Machine-learning estimates, not calculations

When the nearest-neighbour configuration of Zr substituting for Si and the Be-on-Si substitution in alpha-quartz SiO2 [P3221] is calculated with surrogate HSE06 (remark: shallow levels aren't counted), the -1/-2 ionization level above the VBM is 3.33 eV.
We ran ML-HSE06 on substitutional Se on the O sublattice beside P in place of one Hf atom in polar orthorhombic HfO2 (remark: shallow levels aren't counted) and found that its +5/+3 ionization level above the VBM is 1.07 eV.
We ran surrogate HSE06 on the O_i defect next to Be on the Zr sublattice in monoclinic ZrO2 (remark: shallow levels aren't counted) and found that its transition level above valence band (-2/-4) is 2.97 eV.
We ran estimated HSE06 on interstitial F in the first coordination shell of interstitial F in zinc-blende GaP (remark: shallow levels aren't counted) and found that its transition level above valence band (0/-2) is 1.15 eV.
When interstitial Cl in the first coordination shell of the Be_C substitutional defect in cubic diamond (C) is calculated with estimated HSE06 (remark: shallow levels aren't counted), the position of the +1/0 level above the VBM is 1.27 eV.
When Ga substituting for Al paired with substitutional W on the Al sublattice in wurtzite AlN [P63mc] is calculated with ML-HSE06 (remark: shallow levels aren't counted), the transition level above valence band (+3/+2) is 1.58 eV.
When substitutional Te on the Ge site directly beside Pd at a site normally held by Ge in germanium is calculated with ML-predicted HSE06 (remark: shallow levels aren't counted), the +2/+1 charge-state transition energy above the VBM is 0.01 eV.
When Mg on W's site next to a vacancy of S in tungstenite (WS2) [P63/mmc] is calculated with ML-HSE06 (remark: shallow levels aren't counted), the 0/-1 ionization level above the VBM is 0.67 eV.